Crystal, Symmetry, Theory, ωp [eV]
TiV6Ni9Sn4, Imm2, ML-DFT-r2SCAN, 1.6